{"compound": "SrAlON", "space_group": "C2/m", "method": "ML-HSE", "predicted band gap [eV]": 3.73}
{"compound": "Bi", "space_group": "R-3m", "system": "dilute Nb solute", "method": "ML-r2SCAN+rVV10", "heat of solution from its element [eV]": 2.59}
{"compound": "AlN", "space_group": "F-43m, #216", "system": "antisite N on the Al sublattice", "method": "ML-r2SCAN with HSE06 band edges", "remark": "further charges may be stable", "transition level above valence band (0/-1) [eV]": 2.97}
{"compound": "CaZrN₂", "space_group": "P4/mmm, #123", "method": "ML-r²SCAN", "mean linear thermal expansion at 300 K [ppm/K]": 10.5}
{"compound": "AlVO4", "space_group": "P2/c", "method": "ML-HSE", "electronic permittivity": 5.42}
{"compound": "CdSc₉Zr₂₄", "space_group": "P2₁/c, #14", "system": "Cd interstitial migration, path: the easiest", "method": "ML-r2SCAN on a learned potential's paths", "migration barrier [eV]": 0.52}
{"compound": "Sc3IrTe", "space_group": "P21/m", "method": "ML-r2SCAN+rVV10", "predicted band gap [eV]": 0.00}
{"compound": "NaSmO2", "space_group": "R-3m", "method": "ML-DD-RSH-CAM with spin-orbit coupling", "remark": "4f levels left out", "predicted band gap [eV]": 7.15}
{"compound": "C₁₄Li₁₂Ag₂N₈O₂", "space_group": "Aea2, #41", "method": "ML-r2SCAN+rVV10", "electron effective mass [m_e]": 1.55}
{"compound": "Si₀.₇₂Al₀.₂₈O₀.₉₇N₀.₅₉ glass", "method": "ML-r2SCAN with HSE06's shift", "remark": "a learned potential made the glass; this method failed a lab check", "predicted Tauc gap [eV]": 5.42}
{"compound": "Mo₃Sc₂Si(20-21) surface", "space_group": "P6₃/mmc, #194", "method": "ML-r²SCAN", "work function [eV]": 3.69}
{"compound": "CdZnSiO4", "space_group": "Pnma", "system": "O migration by the vacancy mechanism, charge: -2, path: the easiest", "method": "ML-r2SCAN on a learned potential's paths", "migration barrier [eV]": 0.87}